Wherever a method is named below, the value is a machine-learned estimate of what it would give, not a calculation or measurement. Some random noise has been added.

If ML-predicted r2SCAN is used for the amorphous Ta0.7Ga0.3O2.2/Si(001) interface with the Pt_i defect (remark: an idealized interface; a learned potential made the glass), the resulting interface segregation energy (referenced to the dopant inside the semiconductor, negative if the best interface site attracts it) is -1.7 eV.
The interface segregation energy (referenced to the dopant inside the semiconductor, negative if the best interface site attracts it) obtained with ML-predicted r2SCAN for an extra Ta atom between lattice sites at an interface site in the Al/SiGe(110) stack (remark: an idealized interface) is -3.2 eV.
Within the ML-predicted r2SCAN approximation, the dopant segregation energy for Au2Ga on Si(110) with an interstitial Co atom at the interface (remark: an idealized interface) takes the value about -1.03 eV.
The interfacial dopant segregation energy for interstitial vanadium in the interfacial region of HfOs/Si(110) (remark: an idealized interface), according to ML-predicted r2SCAN, is -2.23 eV.
The ML-predicted r2SCAN dopant segregation energy for interstitial Zn at the interface of Nb3Ge on Si(111) (remark: an idealized interface) is -2.4 eV.
The ML-predicted r2SCAN data give the interfacial dopant segregation energy for the Bi_Si substitutional defect where IrGe meets Si(111) (remark: an idealized interface) as about -0.41 eV.
This section concerns a single Mo interstitial at the interface that Si(001) forms with amorphous TaYO4 (remark: an idealized interface; a learned potential made the glass), whose bulk-to-interface transfer energy (dopant energy at the best interface site minus that in the semiconductor) in ML-predicted r2SCAN is -0.01 eV.
This section concerns YIr on Si(001) with one Nb atom in an interstitial position at the interface (remark: an idealized interface), whose energy of segregation (dopant at the optimal interface site minus dopant in the semiconductor) in ML-predicted r2SCAN is about -1.6 eV.
With exchange and correlation described by ML-predicted r2SCAN, the segregation energy per dopant atom for one Zn atom in place of a host Si atom at the buried interface of Cr3Si (A15)-covered SiGe(001) (remark: an idealized interface) is -1.7 eV.
If ML-predicted r2SCAN is used for substitutional Sn on the Si site at an interface site in the K/SiGe(110) stack (remark: an idealized interface), the resulting dopant segregation energy is -0.5 eV.
